At the ML-r²SCAN+rVV10 level, non-crystalline Nb-Y-P-Ba-O (cation ratio Nb:Y:P:Ba = 48:26:22:4) (remark: a learned potential made the glass) shows a Young's modulus of 71 GPa. At the ML-r2SCAN level, RbAgZrF6 (No. 149) shows an effective mass (holes) of 45 m0. According to an ML model of the study of a defect (r²SCAN+rVV10, against HSE06's band edges), a Sn atom occupying an As lattice site (SnAs) in As4S4 (No. 14) (remark: further charges may be stable) has a defect formation energy (DFE) with EF at the center of the band gap, under defect-favoring growth conditions of 1.04 eV. At the ML-HSE06 level, K2ZnSnTe4 (No. 15) shows a high-frequency relative permittivity of 6.18. According to ML-r²SCAN with hybrid band edges, the 3C-SiC/a-Sc0.8Ge0.2O1.6 interface (remark: a learned potential made the glass; this method failed a lab check) has a CBO (Sc0.8Ge0.2O1.6 relative to 3C-SiC) of 2.38 eV. At the ML-HSE06 + SOC level, the InxGa1−xAs (x = 0.3125)/In0.625Al0.125Ga0.25As heterojunction, pseudomorphic on In0.375Al0.625As(001) (remark: this method failed a lab check) shows a conduction-band offset (In0.625Al0.125Ga0.25As minus In0.3125Ga0.6875As) of 0.01 eV. According to ML-HSE06, a (101)-oriented LiCrGeO4 surface (No. 95) (from the bulk band edges) has an IP of 6.77 eV. At the ML-r²SCAN+U+rVV10 level, ZnCo2Ag12C6O15 (No. 9) shows a bulk elastic modulus of 69 GPa. According to ML-r2SCAN, ZnIn4Cu2SiSe5S5 (P6322) has an optical dielectric constant calculated with r2SCAN of 7.38. According to ML-r²SCAN+rVV10, amorphous C43Al36Ge21 oxide (remark: a learned potential made the glass) has a Young's modulus of 59 GPa. According to ML-r2SCAN, Cu[B(OLi)4]Cl (No. 85) has a conduction-band effective mass of 8.2 m0. According to an ML model of the study of a defect (r²SCAN, against HSE06's band edges), As on Si's site in Si19Te8 (R3c) (remark: further charges may be stable) has a defect formation energy (DFE) with EF at the center of the band gap, under defect-favoring growth conditions of 0.62 eV.